| formula | symmetry | system | functional | remark | (+1/0) defect level above the top of the valence band [eV] |
|---|---|---|---|---|---|
| CaLaAgTe<sub>3</sub> | #11 | europium substituting for calcium (EuCa) | ML-r²SCAN+rVV10 with HSE06 band edges | further charges may be stable | 0.30 |
| PSeF | #11 | phosphorus-on-selenium antisite defect (PSe) | ML-HSE06 hybrid DFT | further charges may be stable | 0.43 |
| CuCdGaS<sub>3</sub> | #8 | indium substituting for cadmium (InCd) | ML-r²SCAN with HSE06 band edges | further charges may be stable | 1.37 |
| ZnGa<sub>2</sub>SnN<sub>4</sub> | #121 | mercury substituting for gallium (HgGa) | ML-HSE06 hybrid DFT | further charges may be stable | 0.29 |
| Mg2PN3 | Cmc21 | Sc on Mg's site | ML-r²SCAN with HSE06 band edges | further charges may be stable | 3.97 |
| K<sub>3</sub>VO<sub>3</sub>Se | #11 | vanadium monovacancy (v<sub>V</sub>) | ML-r²SCAN with HSE06 band edges | further charges may be stable | 2.60 |
| CdSbP | #5 | sulfur substituting for phosphorus (SP) | ML-r²SCAN+rVV10 with HSE06 band edges | further charges may be stable | 0.69 |
| AgZn<sub>2</sub>GaSe<sub>4</sub> | #121 | manganese substituting for zinc (MnZn) | ML-r²SCAN+rVV10 with HSE06 band edges | further charges may be stable | 0.01 |
| BaMg<sub>2</sub>Sb<sub>2</sub> | #164 | silicon substituting for magnesium (SiMg) | ML-r²SCAN+rVV10 with HSE06 band edges | further charges may be stable | 0.87 |
| Ba<sub>3</sub>SiO<sub>5</sub> | #140 | bismuth substituting for oxygen (BiO) | ML-r²SCAN with HSE06 band edges | further charges may be stable | 1.77 |
| SrCd<sub>7</sub>Sn<sub>2</sub>Se<sub>8</sub>S<sub>2</sub> | #216 | cadmium-on-selenium antisite defect (CdSe) | ML-DD-RSH-CAM | further charges may be stable | 1.19 |
| Ca10Si2Sn3O20 | I4/mmm | interstitial Ca | ML-r²SCAN with HSE06 band edges | further charges may be stable | 4.30 |
| Zn2SbN3 | Cmc21 | Sb on Zn's site | ML-HSE06 hybrid DFT | further charges may be stable | 1.66 |
| MgSnP14 | Pnma | Sn on P's site | ML-r²SCAN with HSE06 band edges | further charges may be stable | 0.37 |
| CdAlAsTe | #5 | aluminum-on-cadmium antisite defect (AlCd) | ML-HSE06 hybrid DFT | further charges may be stable | 1.90 |
| AgBO<sub>2</sub> | #9 | silicon substituting for boron (SiB) | ML-HSE06 hybrid DFT | further charges may be stable | 0.75 |
| HfMo<sub>2</sub>O<sub>8</sub> | #163 | niobium substituting for hafnium (NbHf) | ML-r²SCAN+rVV10 with HSE06 band edges | further charges may be stable | 3.61 |
| GaAs | #216 | sulfur substituting for arsenic (SAs) | ML-r²SCAN with HSE06 band edges | further charges may be stable | 1.36 |
| HP2O3 | P1 | I on H's site | ML-HSE06 hybrid DFT | further charges may be stable | 1.57 |
| BaAs<sub>2</sub>O<sub>6</sub> | #15 | nickel substituting for arsenic (NiAs) | ML-r²SCAN with HSE06 band edges | further charges may be stable | 1.04 |
| Ge3Si13 | P1 | As on Ge's site | ML-r²SCAN with HSE06 band edges | further charges may be stable | 1.06 |
| ZnAl<sub>2</sub>O<sub>4</sub> | #227 | fluorine substituting for oxygen (FO) | ML-r²SCAN with HSE06 band edges | further charges may be stable | 5.76 |
| Cd<sub>3</sub>Se<sub>2</sub>S | #9 | indium substituting for cadmium (InCd) | ML-HSE06 hybrid DFT | further charges may be stable | 1.68 |
| MgCdSeS | #160 | aluminum substituting for magnesium (AlMg) | ML-r²SCAN+rVV10 with HSE06 band edges | further charges may be stable | 2.24 |
| AgBS<sub>2</sub> | #122 | calcium substituting for silver (CaAg) | ML-r²SCAN with HSE06 band edges | further charges may be stable | 2.90 |
| Tb<sub>4</sub>Ga<sub>2</sub>O<sub>9</sub> | #14 | interstitial oxygen (O<sub>i</sub>) | ML-r²SCAN with HSE06 band edges | further charges may be stable; 4f levels left out | 1.01 |
| Sr(SCN)<sub>2</sub> | #15 | nitrogen monovacancy (VN) | ML-DD-RSH-CAM | further charges may be stable | 3.00 |
| Sr<sub>5</sub>V<sub>3</sub>O<sub>12</sub>F | #176 | gadolinium substituting for strontium (Gd<sub>Sr</sub>) | ML-HSE06 hybrid DFT | further charges may be stable; 4f levels left out | 4.68 |
| CuInSeS | #9 | fluorine substituting for selenium (FSe) | ML-HSE06 hybrid DFT | further charges may be stable | 1.00 |
| Y<sub>2</sub>Mo<sub>3</sub>O<sub>12</sub> | #32 | fluorine substituting for oxygen (FO) | ML-r²SCAN with HSE06 band edges | further charges may be stable | 4.13 |
| CsSbH2Cl8 | P-1 | Sr on Cs's site | ML-HSE06 hybrid DFT | further charges may be stable | 2.51 |
| Sr<sub>3</sub>W<sub>2</sub>O<sub>9</sub> | #15 | nitrogen substituting for oxygen (NO) | ML-r²SCAN with HSE06 band edges | further charges may be stable | 1.76 |